At the ML-hybrid DFT (HSE06) level, PaCu$_{2}$Ba$_{2}$S$_{5}$ (space group C2/m, #12) shows an ε$_{∞}$ of 6.13.
At the ML-r2SCAN, quasi-harmonic to first order level, Pt$_{7}$Zn (space group Fm$\bar{3}$m, #225) shows a direction-averaged linear expansion coefficient α$_{L}$(300 K) computed with the r2SCAN functional of 10.2 ppm/K.
At the ML-r2SCAN with HSE06's shift level, ZrSnO$_{x}$N$_{y}$ glass (Zr:Sn = 81:19, O:N = 84:16) (remark: a learned potential made the glass; this method failed a lab check) shows a predicted Tauc gap of 3.56 eV.
At the ML-DFT (r2SCAN) level, Ir$_{3}$Tc/a-Al$_{2}$O$_{3}$ (remark: a learned potential made the glass) shows a work of separation W$_{sep}$ without relaxation of 1.67 J/m².